## MoCr2Pt8(2 0 -1) surface [No. 12]
ML-r2SCAN meta-GGA results
work function Φ: 4.90 eV

## Y3ONS2 [No. 12], S-on-N antisite
ML-r2SCAN with HSE06 band edges results
remark: further charges may be stable
ε(0/1+) − E_v: 3.18 eV

## CrHfSnO6 [No. 163]
ML-r2SCAN+U results
estimated band gap E_g: 0.36 eV

## amorphous Bi37Ge8Se55
an ML model of a learned potential results
ρ: 5.23 g cm⁻³

## a-P-S-As-Se (29 at.% S, 11 at.% As and 8 at.% Se, balance P)
ML-r2SCAN+rVV10 results
remark: a learned potential made the glass
formation energy: -0.03 eV per atom

## RbGa3Te4 [No. 10]
ML-r2SCAN+rVV10 results
average electron effective mass: 0.34 m_e

## BiInSeS2 [No. 11], substitutional Sn impurity at the In site, at the defect's most favorable μ limit
ML-r2SCAN+rVV10 with HSE06 band edges results
remark: further charges may be stable
defect formation energy E^f for a mid-gap Fermi level: -0.05 eV

## Mn2Rh3Pt3 [Pmmm]
ML-PBEsol with spin–orbit coupling results
electron-phonon resistivity at 300 K: 18.6 uOhm cm